Machine-learning estimates, not calculations

| compound | symmetry | case | functional | remark | result |
|---|---|---|---|---|---|
| rutile SnO2 | P42/mnm | Cl on O's site next to Ge on Sn's site | estimated HSE06 hybrid DFT | shallow levels aren't counted | (+3/+2) thermodynamic transition level above the valence band edge 0.04 eV |
| bixbyite In₂O₃ | - | Zr_In-P_O associate | ML-predicted HSE06 hybrid DFT | shallow levels aren't counted | (+6/+4) thermodynamic transition level above the valence band edge 1.18 eV |
| 2H-WS₂ | - | Vac_S-K_W associate | ML-HSE06 hybrid DFT | shallow levels aren't counted | (−2/−3) thermodynamic transition level above the valence band edge 1.35 eV |
| wurtzite AlN | - | Hᵢ-Sn_Al associate | surrogate HSE06 hybrid DFT | shallow levels aren't counted | (+2/0) thermodynamic transition level above the valence band edge 2.44 eV |
| MgO | #225 | Li_Mg-In_Mg associate | ML-HSE06 hybrid DFT | shallow levels aren't counted | (+1/0) thermodynamic transition level above the valence band edge 0.01 eV |
| monoclinic ZrO₂ | - | Zrᵢ-Y_Zr associate | ML-estimated HSE06 hybrid DFT | shallow levels aren't counted | (+1/0) thermodynamic transition level above the valence band edge 4.4 eV |
| ordered Hf₀.₅Zr₀.₅O₂ | #7 | Mg_Zr-Fe_Hf associate, ordered mixed crystal | ML-HSE06 hybrid DFT | shallow levels aren't counted | (+1/0) thermodynamic transition level above the valence band edge 0.72 eV |
| hexagonal GaN | - | Si_N-Mg_Ga associate | ML-estimated HSE06 hybrid DFT | shallow levels aren't counted | (−1/−2) thermodynamic transition level above the valence band edge 2.41 eV |
| B3 AlAs | - | Ta_Al-Sc_Al associate | surrogate HSE06 hybrid DFT | shallow levels aren't counted | (+1/0) thermodynamic transition level above the valence band edge 1.36 eV |
| zinc-blende Si₀.₅Ge₀.₅ | #216 | Co_Ge-B_Si associate, ordered mixed crystal | surrogate HSE06 hybrid DFT | shallow levels aren't counted | acceptor ionization energy (0/−1) 0.49 eV |
| anatase TiO2 | I41/amd | C on O's site next to Si on Ti's site | ML-HSE06 hybrid DFT | shallow levels aren't counted | (+1/−2) thermodynamic transition level above the valence band edge 3.46 eV |
| theta-Al₂O₃ | - | Sr_Al-C_Al associate | ML-predicted HSE06 hybrid DFT | shallow levels aren't counted | (−1/−2) thermodynamic transition level above the valence band edge 5.25 eV |
| monoclinic HfO₂ | #14 | Hfᵢ-Sn_Hf associate | ML-predicted HSE06 hybrid DFT | shallow levels aren't counted | (+2/0) thermodynamic transition level above the valence band edge 4.14 eV |
| h-BN | #194 | N_B-Ge_B associate | estimated HSE06 hybrid DFT | shallow levels aren't counted | (+2/+1) thermodynamic transition level above the valence band edge 0.67 eV |
| hexagonal La2O3 | P-3m1 | Al on La's site next to Si on La's site | ML-HSE06 hybrid DFT | shallow levels aren't counted | (+2/+1) thermodynamic transition level above the valence band edge 0.67 eV |
| alpha-quartz SiO₂ | - | Oᵢ-O_Si associate | ML-predicted HSE06 hybrid DFT | shallow levels aren't counted | (−1/−2) thermodynamic transition level above the valence band edge 5.44 eV |
| diamond cubic Si | Fd-3m | Cl on Si's site next to Ge on Si's site | ML-estimated HSE06 hybrid DFT | shallow levels aren't counted | (+2/+1) thermodynamic transition level above the valence band edge 0.53 eV |
| C | #227 | Naᵢ-As_C associate | surrogate HSE06 hybrid DFT | shallow levels aren't counted | (+1/0) thermodynamic transition level above the valence band edge 4.05 eV |
| CaF2 | Fm-3m | Cd on Ca's site next to interstitial K | estimated HSE06 hybrid DFT | shallow levels aren't counted | (+1/−1) thermodynamic transition level above the valence band edge 7.81 eV |
| 4H-SiC | - | Ti_Si-Bi_C associate | ML-estimated HSE06 hybrid DFT | shallow levels aren't counted | acceptor ionization energy (0/−1) 2.66 eV |
| C-type Y₂O₃ | - | Clᵢ-B_Y associate | estimated HSE06 hybrid DFT | shallow levels aren't counted | (+2/+1) thermodynamic transition level above the valence band edge 0.88 eV |
| HfSiO₄ | #141 | Zr_Si-Cl_O associate | estimated HSE06 hybrid DFT | shallow levels aren't counted | (−2/−3) thermodynamic transition level above the valence band edge 6.89 eV |
| zinc-blende ZnTe | - | Br_Te-Al_Zn associate | ML-HSE06 hybrid DFT | shallow levels aren't counted | (+2/+1) thermodynamic transition level above the valence band edge 1.77 eV |
| 2H-WSe₂ | - | Ta_W-Sc_W associate | ML-predicted HSE06 hybrid DFT | shallow levels aren't counted | (−1/−2) thermodynamic transition level above the valence band edge 0.79 eV |
| 2H-MoS₂ | - | Feᵢ-C_S associate | ML-predicted HSE06 hybrid DFT | shallow levels aren't counted | (+1/0) thermodynamic transition level above the valence band edge 0.25 eV |
| beta-Ga2O3 | C2/m | Hf on Ga's site next to Na on Ga's site | ML-estimated HSE06 hybrid DFT | shallow levels aren't counted | acceptor ionization energy (0/−1) 1.01 eV |
| CuAu-I ordered InGaAs2 | P-4m2 | O on As's site next to W on In's site, an ordered alloy | ML-estimated HSE06 hybrid DFT | shallow levels aren't counted | (+1/0) thermodynamic transition level above the valence band edge 0.55 eV |
| cubic Sc₂O₃ | #206 | P_Sc-Hf_Sc associate | ML-estimated HSE06 hybrid DFT | shallow levels aren't counted | (+1/−1) thermodynamic transition level above the valence band edge 4.58 eV |
| zinc-blende GaAs | F-43m | As on Ga's site next to Mo on Ga's site | ML-predicted HSE06 hybrid DFT | shallow levels aren't counted | (+2/+1) thermodynamic transition level above the valence band edge 0.35 eV |
| wurtzite BeO | - | Y_Be-Nb_Be associate | ML-estimated HSE06 hybrid DFT | shallow levels aren't counted | acceptor ionization energy (0/−1) 7.93 eV |
| cubic GaSb | - | Ta_Ga-Mn_Ga associate | surrogate HSE06 hybrid DFT | shallow levels aren't counted | acceptor ionization energy (0/−1) 0.18 eV |